Estimated by a model fitted to DFT

YH2(110) (Fm-3m) deposited on Sr(0001) (P6_3/mmc)
functional: estimated r²SCAN+rVV10
work of separation: 1.16 J/m²

TiPtSn(100) (F-43m) deposited on GeO2(100) (P4_2/mnm)
functional: estimated r²SCAN+rVV10
work of separation: 0.83 J/m²

Pm-3m YPd3(100) on Fm-3m HfC(100)
functional: estimated r²SCAN+rVV10
work of separation: 2.79 J/m²

Nb4N5(100) (I4/m) deposited on Pt2Ge(10-10) (P-62m)
functional: estimated r²SCAN+rVV10
work of separation: 2.4 J/m²

Ta2C(0001) (P-3m1) deposited on NbC(100) (Fm-3m)
functional: estimated r²SCAN+rVV10
work of separation: 4.28 J/m²

Mo(110) on RhSi(110) (FeSi type)
functional: estimated r²SCAN+rVV10
remark: this method has passed no lab check, and failed one on pairs that react
work of separation: 4.04 J/m²

AlNbO4(20-1) (C2/m) deposited on LiBr(100) (Fm-3m)
functional: estimated r²SCAN+rVV10
work of separation: 0.57 J/m²

P63/mmc Os(10-10) on Fm-3m TiN(100)
functional: estimated r²SCAN+rVV10
work of separation: 3.13 J/m²

Sc3InN(110) (Pm-3m) deposited on ZnTe(110) (F-43m)
functional: estimated r²SCAN+rVV10
remark: this method failed a lab check: work of separation
work of separation: 1.81 J/m²

YGe3(010) (Cmcm) deposited on Ni2Si(001) (Pnma)
functional: estimated r²SCAN+rVV10
work of separation: 3.48 J/m²

Pt3Ge(101) (I4/mcm) deposited on Pd2Si(0001) (P-62m)
functional: estimated r²SCAN+rVV10
work of separation: 3.18 J/m²

NiTiO3(10-11) (R-3) deposited on ZnO2H2(001) (P2_12_12_1)
functional: estimated r²SCAN+rVV10
work of separation: 1.32 J/m²

MgO(100) (Fm-3m) deposited on CsICl2(11-20) (R-3m)
functional: estimated r²SCAN+rVV10
work of separation: 0.31 J/m²

FeCo(110) (Pm-3m) deposited on ThNi2(0001) (P6/mmm)
functional: estimated r²SCAN+rVV10
work of separation: 4.11 J/m²

DyH2(111) (Fm-3m) deposited on LaMg2(100) (Fd-3m)
functional: estimated r²SCAN+rVV10
work of separation: 1.26 J/m²

CaAg(010) (Cmcm) deposited on Hf2Te(001) (C2/m)
functional: estimated r²SCAN+rVV10
work of separation: 0.98 J/m²